Compound  Method  Interface energy [J m-2]
NbCr2/AlGaSb2(110) contact  ML-DFT (r2SCAN)  0.77
ScZn12/4H-SiC(000-1) contact  ML-DFT (r2SCAN)  1.74